## monoclinic As6H14O4 (space group C2/c), (010) facet
ML-r²SCAN+rVV10 results
surface energy σ: 0.12 J/m2

## hexagonal Fe2Mg2Se5 (space group P63/mmc), (10-11) facet
ML-r²SCAN results
surface energy σ: 0.38 J/m2

## monoclinic ZnCd2S3 (space group Cc), (20-1) facet
ML-r²SCAN results
surface energy σ: 0.52 J/m2

## orthorhombic AgNiCo (space group Ama2), (110) facet
ML-r²SCAN results
surface energy σ: 1.42 J/m2

## rhombohedral LaSrSe2 (space group R-3m), (12-35) facet
ML-r²SCAN+rVV10 results
surface energy σ: 0.79 J/m2

## monoclinic Al2MgCaSi2N6 (space group Pc), (210) facet
ML-r²SCAN results
surface energy σ: 1.93 J/m2

## LiGa5Te8 (space group C2), (010) surface
ML-r²SCAN+rVV10 results
surface energy σ: 0.46 J/m2

## rhombohedral Pt8Sb (space group R-3m), (0001) facet
ML-r²SCAN results
surface energy σ: 1.13 J/m2